AgAu6Sn2 (C2/m) by ML-DFT-r2SCAN => volume-normalized absorption cross section of a small nanosphere in water (400–700 nm) 16.2 μm²/μm³
Mg10Al3ZnIn8 (P31m) by ML-DFT-r2SCAN => volume-normalized absorption cross section of a small nanosphere in water (400–700 nm) 5.32 μm²/μm³
In4Au3 (P31m) by ML-DFT-r2SCAN => volume-normalized absorption cross section of a small nanosphere in water (400–700 nm) 8.98 μm²/μm³
SrFe3Ge (Cmcm) by ML-DFT-r2SCAN => volume-normalized absorption cross section of a small nanosphere in water (400–700 nm) 18.4 μm²/μm³
Ca10La6MgCuSi2 (R3) by ML-DFT-r2SCAN => volume-normalized absorption cross section of a small nanosphere in water (400–700 nm) 31.0 μm²/μm³
BaLaAl2Sb2 (P-3m1) by ML-DFT-r2SCAN => volume-normalized absorption cross section of a small nanosphere in water (400–700 nm) 13.2 μm²/μm³
Hf2ScAl6InGa2 (P2/m) by ML-DFT-r2SCAN => volume-normalized absorption cross section of a small nanosphere in water (400–700 nm) 9.9 μm²/μm³
HfV3B2As2 (P3m1) by ML-DFT-r2SCAN => volume-normalized absorption cross section of a small nanosphere in water (400–700 nm) 12.4 μm²/μm³
BaTl2In2 (I4/mmm) by ML-DFT-r2SCAN => volume-normalized absorption cross section of a small nanosphere in water (400–700 nm) 14.3 μm²/μm³
CaPaCoAgAs3 (P4/mmm) by ML-DFT-r2SCAN => volume-normalized absorption cross section of a small nanosphere in water (400–700 nm) 13.7 μm²/μm³
La2Pd4Au3 (Cmce) by ML-DFT-r2SCAN => volume-normalized absorption cross section of a small nanosphere in water (400–700 nm) 15.6 μm²/μm³
Ca3In2Zn (Immm) by ML-DFT-r2SCAN => volume-normalized absorption cross section of a small nanosphere in water (400–700 nm) 26.5 μm²/μm³
PdAgGa3 (P3m1) by ML-DFT-r2SCAN => volume-normalized absorption cross section of a small nanosphere in water (400–700 nm) 11.8 μm²/μm³
Ba8Cd7Ag8AuN16 (Pmmm) by ML-r²SCAN+rVV10 => volume-normalized absorption cross section of a small nanosphere in water (400–700 nm) 13.2 μm²/μm³
Ba2Cu4Zn3In (C2/m) by ML-DFT-r2SCAN => volume-normalized absorption cross section of a small nanosphere in water (400–700 nm) 24.9 μm²/μm³
ZrSn2Pt (P4/mmm) by ML-DFT-r2SCAN => volume-normalized absorption cross section of a small nanosphere in water (400–700 nm) 13.3 μm²/μm³
NiTa4Ru5 (P4/mmm) by ML-DFT-r2SCAN => volume-normalized absorption cross section of a small nanosphere in water (400–700 nm) 7.71 μm²/μm³
Sr2Pt6SiAs (P-4m2) by ML-DFT-r2SCAN => volume-normalized absorption cross section of a small nanosphere in water (400–700 nm) 17.2 μm²/μm³
CaAl4CuAg7 (P6/mmm) by ML-DFT-r2SCAN => volume-normalized absorption cross section of a small nanosphere in water (400–700 nm) 19.4 μm²/μm³
Y2Ni6Ga (C2/m) by ML-DFT-r2SCAN => volume-normalized absorption cross section of a small nanosphere in water (400–700 nm) 17.3 μm²/μm³
HfCu3Ru (Pm-3m) by ML-DFT-r2SCAN => volume-normalized absorption cross section of a small nanosphere in water (400–700 nm) 10.6 μm²/μm³
Y5Te2 (C2/c) by ML-DFT-r2SCAN => volume-normalized absorption cross section of a small nanosphere in water (400–700 nm) 23.9 μm²/μm³
PtAuZn11 (C2/m) by ML-DFT-r2SCAN => volume-normalized absorption cross section of a small nanosphere in water (400–700 nm) 11.2 μm²/μm³
Sr5Co2Na (I4/mcm) by ML-DFT-r2SCAN => volume-normalized absorption cross section of a small nanosphere in water (400–700 nm) 34.3 μm²/μm³
Ca5Rh6Al (Immm) by ML-DFT-r2SCAN => volume-normalized absorption cross section of a small nanosphere in water (400–700 nm) 28.1 μm²/μm³
La3MgRh8 (R3m) by ML-DFT-r2SCAN => volume-normalized absorption cross section of a small nanosphere in water (400–700 nm) 14.4 μm²/μm³
Zr2Mn3Al9 (Cmcm) by ML-DFT-r2SCAN => volume-normalized absorption cross section of a small nanosphere in water (400–700 nm) 12.6 μm²/μm³
DyAu2Si2 (P21/m) by ML-DFT-r2SCAN => volume-normalized absorption cross section of a small nanosphere in water (400–700 nm) 12.7 μm²/μm³
Tb2In15Hg6Pd12 (P2/m) by ML-DFT-r2SCAN => volume-normalized absorption cross section of a small nanosphere in water (400–700 nm) 17.7 μm²/μm³
La2Y3Pt2 (C2/m) by ML-DFT-r2SCAN => volume-normalized absorption cross section of a small nanosphere in water (400–700 nm) 23.3 μm²/μm³
ZrSb3 (R-3m) by ML-r²SCAN+rVV10 => volume-normalized absorption cross section of a small nanosphere in water (400–700 nm) 10.5 μm²/μm³
ZrSiNi9Ge (R-3m) by ML-DFT-r2SCAN => volume-normalized absorption cross section of a small nanosphere in water (400–700 nm) 14.9 μm²/μm³